Rough figures, taken from calculations and perturbed at random.

The approximate HSE06 + spin-orbit coupling data give the CBO (InAs0.8125Sb0.1875 − Al0.8125Ga0.1875Sb) for AlGaSb (Al fraction 0.8125)/InAsSb (Sb fraction 0.1875) on InAs0.8125Sb0.1875(001) as -1.5 eV.
This section concerns In2Se3-oct on HfNI (remark: unreliable, as it has next to no gap), whose CBO (In2Se3-oct − HfNI) in approximate r²SCAN+rVV10 with HSE06 band edges is -0.61 eV.
Approximate r²SCAN | a Σ9(114) grain boundary in Rh with Si in hole 2 and B in hole 3 and B for its tight atom | segregation energy normalized by the number of defects | about -0.1 eV
Going by approximate r²SCAN+rVV10 with HSE06 band edges, the CBO (Sr2B2O5 − Sc2Se3) for P21/c Sr2B2O5(001) on Fddd Sc2Se3(001) should be about 1.58 eV.
